A fitted model's guesses for real and hypothetical materials

AgMn₃O₈ (No. 12) was studied in ML-r2SCAN+U, where its Debye temperature of the mean phonon frequency equals 716 K.
TbH2Br (R-3m) was studied in ML-r2SCAN+rVV10, where its Debye temperature of the mean phonon frequency equals 1071 K.
Within ML-DFT (r2SCAN), ScCo₂P₂ (No. 139) is found to have a Debye temperature of the mean phonon frequency of 521 K.
Within ML-r2SCAN+rVV10, Hf₂ZrPt₃Se₁₂ (No. 55) is found to have a Debye temperature of the mean phonon frequency of 297 K.
AgZn2RhSe4 (I-42m) was studied in ML-DFT (r2SCAN), where its Debye temperature of the mean phonon frequency equals 273 K.
Within ML-DFT (r2SCAN), Mg₃Sc₂N₄ (No. 15) is found to have a Debye temperature of the mean phonon frequency of 731 K.
WF₅ (tungsten pentafluoride) (No. 15) was studied in ML-r2SCAN+U+rVV10, where its Debye temperature of the mean phonon frequency equals 563 K.
Fe₂P₂O₇ (ferrous pyrophosphate) (No. 15) was studied in ML-r2SCAN+U, where its Debye temperature of the mean phonon frequency equals 926 K.